Estimates, from a fitted model

For the model, Na2NiH4 gets an ML-estimated Debye temperature θ_D of 397 K.
AgRh2 datasheet
ML-estimated Debye temperature (typ.): 360 kelvins
The reference value for the ML-estimated Debye temperature Θ_D of K$_{0.95}$Ni$_{1.86}$Se$_{1.8}$S$_{0.2}$ is 230 K.
<!-- Ti$_{0.75}$Sc$_{0.25}$Pd ML-estimated Debye θ: 289 K -->
RT ML-estimated θ_D of AlTeIn5: 146 K
Regarding SrCu$_2$As$_{1.8}$Sb$_{0.2}$, its ML-estimated Debye temperature is 210 kelvin.